These calculated values have been blurred a little, so none is exact

Within approximate HSE06, the Cl_O-F_O complex in sapphire (Al2O3) is found to have a E(+2/0) − E_VBM of 6.75 eV.
The nearest-neighbour configuration of the H_i defect and one Si atom in place of a host In atom in CuAu-I ordered InGaAs2 (space group P-4m2) (an ordered alloy) was studied in approximate HSE06, where its +2/0 level relative to the VBM equals 0.97 eV.